Surrogate-model predictions

Cu(111) (Fm-3m)/Na2O(111) (Fm-3m) interface
functional: surrogate r²SCAN+rVV10
remark: this method failed a lab check: work of separation
work of separation: 0.57 J m⁻²

FePt(001) (P4/mmm)/Fe3Al(100) (Fm-3m) interface
functional: surrogate r²SCAN+rVV10
work of separation: 5.25 J m⁻²